Surrogate-model predictions for materials that may not exist (not simulated directly).

When Mg migration by the vacancy mechanism in MgBr2 (space group P42/mnm) (charge: 2, path: the easiest) is calculated with ML-HSE06 on a learned potential's paths, the diffusion energy barrier is 0.69 eV.
When La migration by the vacancy mechanism in LaScO3 (space group Pnma) (charge: 3, path: the easiest) is calculated with ML-HSE06 on a learned potential's paths, the diffusion energy barrier is 3.40 eV.
We ran ML-r²SCAN on a learned potential's paths on tantalum vacancy (V_Ta) diffusion in SnTa2O6 (tin tantalum oxide) (space group P2/c) (ion charge: 2, path: the easiest) and found that its diffusion energy barrier is 2.75 eV.
We ran ML-HSE06 on a learned potential's paths on sulfur vacancy (V_S) diffusion in Lu2S3 (lutetium sulfide) (space group Pnma) (ion charge: -2, path: the easiest) and found that its diffusion energy barrier is 0.96 eV.